Formula & Symmetry & Case & Theory & E$_{form}$ [eV] \\
\hline
Sc$_3$MgGeN$_5$ & P2/m & neutral N vacancy (V$_\text{N}$), N-rich conditions & ML-r²SCAN & 1.79 \\
Ba2V3HP6O22 & P-1 & neutral O vacancy, O-rich & ML-r²SCAN & 4.54 \\
SnIn$_4$Te$_7$ & Pmn2$_1$ & neutral Te vacancy (V$_\text{Te}$), Te-rich conditions & ML-r2SCAN+rVV10 & 1.16 \\
Fe$_3$RhTi$_2$ & P6$_3$/mmc & neutral Fe vacancy (V$_\text{Fe}$), Fe-rich conditions & ML-r²SCAN & 2.07 \\